| crystal | space group | functional | εs |
|---|---|---|---|
| monoclinic La2Hf2O7 (lanthanum hafnium oxide) | No. 4 | ML-r2SCAN meta-GGA | 30.3 |
| monoclinic Mg3SSe2 | No. 9 | ML-r²SCAN and r²SCAN+rVV10 | 6.50 |
| monoclinic Li2MgGeS4 | No. 6 | ML-r2SCAN meta-GGA | 7.3 |
| monoclinic InCr5Se8 (indium chromium selenide) | No. 12 | ML-r²SCAN and r²SCAN+rVV10 | 24.2 |
| monoclinic K7Na9Tl3SbCl24 | No. 12 | ML-r²SCAN+rVV10 and HSE06 | 7.9 |
| rhombohedral FrRbSn2Br6 (francium rubidium tin bromide) | No. 160 | ML-r²SCAN and r²SCAN+rVV10 | 18.6 |
| rhombohedral Li2Sn2Te3 (lithium tin telluride) | No. 166 | ML-r²SCAN+rVV10 | 143 |
| tetragonal NaTl7U2O10 (sodium thallium uranium oxide) | No. 139 | ML-r2SCAN meta-GGA | 23.9 |
| LiFeS2 | I4/mcm | ML-r²SCAN and r²SCAN+rVV10 | 13.2 |
| CsNaLiBr3 | Cmcm | ML-r²SCAN and r²SCAN+rVV10 | 6.22 |
| CuSn(BO3)2 | C2 | ML-r²SCANh | 8.0 |
| rhombohedral HfV2O7 (hafnium vanadium oxide) | No. 148 | ML-r²SCAN+U and HSE06 | 13.4 |
| triclinic NaIn2Mo2O4F11 | No. 1 | ML-r2SCAN meta-GGA | 6.6 |
| triclinic SrHfSi4Ag6O14 | No. 2 | ML-r2SCAN meta-GGA | 11.9 |
| usovite-type Ba2CaCuCr2F14 | - | ML-r²SCAN+U and HSE06 | 8.5 |
| tetragonal LaLuGaAlO6 | No. 88 | ML-HSE06 hybrid DFT | 19.0 |
| orthorhombic Ag2HgSiS4 | No. 31 | ML-r2SCAN meta-GGA | 12.3 |
| Ca(OH)Cl | P63mc | ML-r2SCAN meta-GGA | 7.0 |
| monoclinic NiFeGe2O6 | No. 15 | ML-r²SCAN+U and HSE06 | 8.6 |
| orthorhombic LuFeO3 (lutetium iron oxide) | No. 62 | ML-HSE06 hybrid DFT | 25.2 |
| LaYGa3MoO10 | P3 | ML-r²SCAN0 | 27.6 |
| monoclinic Y2NiSiO6 | No. 14 | ML-r²SCAN+U+rVV10 and HSE06 | 14.7 |
| orthorhombic Na4Zn3Hg3S8 (sodium zinc mercury sulfide) | No. 40 | ML-HSE06+D3 | 11.8 |
| tetragonal LiMgCoF6 (lithium magnesium cobalt fluoride) | No. 102 | ML-r²SCAN+U and HSE06 | 6.45 |